Predictions of a model fitted to DFT for real and hypothetical materials (not simulated directly):

formula	symmetry	method	estimated band gap E$_g$ [eV]
KSrGd4Si2Br7	P21	ML-HSE06	0.56